Estimated by a model fitted to DFT

ML-r²SCAN+rVV10 run on Co2AlSi2(11-20)/AlF3(10-14) interface (remark: this method failed a lab check: work of separation) finished: work per unit area to separate the interface into two free surfaces = 0.53 J m-2
ML-r²SCAN+rVV10 run on FePt(001)/polar orthorhombic ZrO2(100) interface (remark: this method failed a lab check: work of separation) finished: work per unit area to separate the interface into two free surfaces = 2.09 J m-2
ML-r²SCAN+rVV10 run on Fddd RuGa2(001) on R-3m RbNdS2(10-14) finished: work per unit area to separate the interface into two free surfaces = 0.87 J m-2
ML-r²SCAN+rVV10 run on P63/m Ti3Se4(10-10) on P21/m TiS3(001) (remark: this method failed a lab check: work of separation) finished: work per unit area to separate the interface into two free surfaces = 1.66 J m-2
ML-r²SCAN+rVV10 run on Fe(110)/Cu3PSe4(010) interface (remark: this method failed a lab check: work of separation) finished: work per unit area to separate the interface into two free surfaces = 2.12 J m-2
ML-r²SCAN+rVV10 run on Cu(111) on top of spinel-type ZnAl2O4(001) (remark: this method failed a lab check: a work of adhesion's change between two substrates) finished: reversible work per unit area to separate the interface into two free surfaces = 0.93 J m-2
ML-r²SCAN+rVV10 run on P63/mmc Os(0001) on P-3m1 CaMg2N2(0001) (remark: this method failed a lab check: work of separation) finished: work per unit area to separate the interface into two free surfaces = 1.59 J m-2
ML-r²SCAN+rVV10 run on Ir3Ge7(100)/In(101) interface finished: work per unit area to separate the interface into two free surfaces = 1.58 J m-2
ML-r²SCAN+rVV10 run on SiO2(001) [P4_12_12]/Bi2MgO6(100) interface finished: work per unit area to separate the interface into two free surfaces = 2 J m-2
ML-r²SCAN+rVV10 run on TaN(10-10) [P-62m]/Mo3Ga(100) interface finished: work per unit area to separate the interface into two free surfaces = 5.08 J m-2
ML-r²SCAN+rVV10 run on FePd(101)/NdAlO3(01-12) interface (remark: this method failed a lab check: work of separation) finished: work per unit area to separate the interface into two free surfaces = 1.4 J m-2
ML-r²SCAN+rVV10 run on LaZn(110)/YAlO3(100) interface (remark: this method failed a lab check: work of separation) finished: work per unit area to separate the interface into two free surfaces = 1.89 J m-2
ML-r²SCAN+rVV10 run on CoGe(100)/Li(110) interface finished: work per unit area to separate the interface into two free surfaces = 2.35 J m-2
ML-r²SCAN+rVV10 run on Ta2C(0001)/Ag2BaSnS4(010) interface (remark: this method failed a lab check: work of separation) finished: work per unit area to separate the interface into two free surfaces = 2.67 J m-2
ML-r²SCAN+rVV10 run on Pd(110)/Ni(110) interface finished: work per unit area to separate the interface into two free surfaces = 3.68 J m-2
ML-r²SCAN+rVV10 run on Pm-3m Cu3Au(100) on P63/mmc Nb2AlC(0001) finished: work per unit area to separate the interface into two free surfaces = 4.62 J m-2